Estimates from a network trained on simulations for real and hypothetical materials (not first-principles results):

Q: What does ML-r²SCAN+rVV10 give for As1 Ba1 (P6̄2m)?
A: The electron effective mass is 0.29 m_e.

Task: estimate the ML-r2SCAN result for Sr3WO6 (P21/c).
Answer: electron effective mass 1.09 m_e

Task: estimate the ML-r2SCAN result for ordered Cs₁.₅K₀.₅ZnGe (Pm).
Answer: electron effective mass 0.75 m_e

Task: estimate the ML-r²SCAN+rVV10 result for C9H19O4PSi (P21).
Answer: electron effective mass 3.9 m_e